Estimated by a model fitted to DFT

crystal; system; method; remark; result
polar orthorhombic HfO2; Na on Hf's site next to Sr on Hf's site; ML-HSE06; shallow levels aren't counted; ε(0/-1) − E_V 1.03 eV
w-AlN; nearest-neighbour configuration of O at a site normally held by N and a single Zr atom replacing Al; ML-estimated HSE06; shallow levels aren't counted; +1/0 level relative to the VBM 4.26 eV
c-In2O3; Ti occupying one In site and a single Se atom replacing O side by side; ML-HSE06; -; fixed-charge binding energy for Se_O(+4) + Ti_In(+1) → Se_O–Ti_In(+5) -0.63 eV
YOF; W substituting Y and migrating via a Y vacancy, q = -2, rhombohedral; ML-predicted HSE06; -; migration barrier 3.43 eV